Calculated results with some random noise added

We ran approximate HSE06 on an empty Y lattice site as a nearest neighbour of Ca occupying one Y site in bixbyite Y2O3 (remark: the host may rearrange around Ca_Y–v_Y(0); the host may rearrange around Ca_Y–v_Y(-1)) and found that its location of ε(0/-1) above the valence band edge is 0.73 eV. We ran approximate HSE06 on a nearest-neighbor pair of titanium replacing a hafnium atom and substitutional lanthanum on the hafnium sublattice in HfZrO4 in Pc (an ordered alloy) (remark: the host may rearrange around La_Hf–Ti_Hf(+1); the host may rearrange around La_Hf–Ti_Hf(+2)) and found that its ε(+2/+1) referenced to the valence band edge is 0.27 eV. We ran approximate r2SCAN on interstitial cobalt diffusion in Al2O3 in R-3c (corundum, charge +1, unpaired electrons: 2) and found that its energy barrier for diffusion (excluding formation) (within the (0 0 1) plane) is 3.18 eV. We ran approximate HSE06 on Sr in place of one Hf atom next to Y replacing a Hf atom in polar orthorhombic HfO2 in Pca21 and found that its fixed-charge binding energy for Sr_Hf(0) + Y_Hf(-1) → Sr_Hf–Y_Hf(-1) is 0.39 eV. When a Bi atom occupying a Si site next to a Sb atom occupying a Si site in silicon is calculated with approximate HSE06, the binding energy evaluated at the conduction band's bottom is -0.06 eV. When Ga migration by the vacancy mechanism in SiC in P63mc (4H, on Si's site, paired with a vacancy of Si, charge -2, unpaired electrons: 3) is calculated with approximate HSE06 (remark: The lowest form has the vacancy as far from the guest as the definition allows, so they may repel, and be kept together only by the definition; At the lowest form or the saddle a carrier is only weakly bound, and spreads over much of the supercell; If the spin changes on the way, to 1 unpaired electrons, the barrier in r2SCAN could be as low as 3.64 eV; If the spin changes on the way, to 1 unpaired electrons, the barrier in HSE06 could be as low as 3.52 eV), the diffusion barrier (within the (0 0 1) plane) is 4 eV. We ran approximate HSE06 on F occupying one O site adjacent to Sr at a site normally held by Zr in monoclinic ZrO2 (remark: the host may rearrange around F_O–Sr_Zr(+2); the host may rearrange around F_O–Sr_Zr(+1)) and found that its energy of the +2/+1 transition above the valence band top is 0.21 eV. When Ge on Ga's site next to a vacancy of Ga in wurtzite GaN is calculated with approximate HSE06, the binding energy of the neutral pair is 2.99 eV.